Surrogate-model predictions for possibly hypothetical materials:

Q: What does ML-r²SCAN+D3 give for silicon-arsenic-tellurium-selenium glass (6 at.% Si, 7 at.% As, 12 at.% Te and 75 at.% Se) (remark: a learned potential made the glass)?
A: The estimated electronic gap not counting tail states is 1.45 eV.

Q: What does ML-DFT-r2SCAN give for La3Mg3TiS8 (space group R-3m)?
A: The bulk modulus B is 69 GPa.

Task: estimate the ML-r²SCAN+rVV10 result for the (010) facet of BaCaSnO4 (space group P21/m, monoclinic) (from the bulk band edges).
Answer: IP 6.07 eV

Q: What does an ML model of the study of adsorption in HSE06 (starting from r²SCAN+rVV10's structures) give for the (011) facet of ScZnIn2 (space group Cmcm, orthorhombic)?
A: The CO adsorption energy (HSE06) is -1.14 eV.

Task: estimate the ML-DFT-r2SCAN result for the AlGaN2(000-1)/Ni2Si interface.
Answer: interfacial energy σ 2.22 J m-2

Q: What does ML-DFT-HSE06 give for NaCuZrTe3 (space group P21/m, monoclinic)?
A: The estimated bandgap is 0.45 eV.

Q: What does ML-DFT-r2SCAN give for Cr4GaB4 (space group Pmmn)?
A: The shear modulus is 178 GPa.

Task: estimate the ML-DFT-HSE06 result for Al on Si's site in SiC (space group F-43m) (remark: further charges may be stable).
Answer: (0/−1) acceptor level above the valence band 0.17 eV

Q: What does ML-DFT-r2SCAN give for the (010) facet of ZnBaTa4O12 (space group Cmmm, orthorhombic)?
A: The adsorption energy E_ads of C at the r2SCAN level is 4.60 eV.

Task: estimate the ML-DFT-r2SCAN result for the (110) facet of ordered Ti0.25Zr0.75N (space group Pm-3m, cubic).
Answer: γ_surf 2.08 J m-2

Task: estimate the ML-DFT-r2SCAN result for Ba4TiO6 (space group P21212, orthorhombic) (at 300 K).
Answer: isotope-pure lattice thermal conductivity (LTC) 1.39 W m⁻¹ K⁻¹

Task: estimate the ML-r²SCAN+rVV10 result for Al(111) on Si-ended La2SiO5(010) (X1 oxyorthosilicate structure) (remark: this method failed a lab check).
Answer: interfacial work of separation 0.85 J m-2

Q: What does ML-r²SCAN+rVV10 give for InNb2 (space group P-3)?
A: The ΔH_f is -0.04 eV/atom.

Q: What does ML-HSE06+SOC give for Zn0.1875Cd0.8125Se/In0.625Ga0.375As0.8125P0.1875 on InP(001) (remark: this method failed a lab check)?
A: The valence band step from In0.625Ga0.375As0.8125P0.1875 to Zn0.1875Cd0.8125Se is -0.69 eV.

Q: What does ML-r²SCAN+rVV10 with HSE06 band edges give for cubic Mo3Si(100) on chalcopyrite MgGeAs2(001) (remark: this method failed a lab check)?
A: The electron Schottky barrier is 0.94 eV.

Task: estimate the ML-r²SCAN+rVV10 result for amorphous H55B21Si18Co6 at 1.897 g/cm³ (remark: a learned potential made the glass).
Answer: energy of formation from the elements 0.05 eV/atom